Machine-learning estimates for real and hypothetical materials (not simulated directly):

ML-r²SCAN+rVV10 predicts that Ba1 Li1 Sn1 Sr1 [R3m] has an estimated bandgap of 0.00 eV. ML-r2SCAN predicts that F7 Th1 Tl3 [Cm] has a formation enthalpy of -3.07 eV per atom. ML-r2SCAN predicts that amorphous Bi76Al24 oxynitride with 30% N (remark: a learned potential made the glass) has a dielectric constant κ (static) of 23.3. ML-r²SCANh gives F21 N4 Rb1 Si2 Ti6 [C2/m] an ε(0) of 10.9.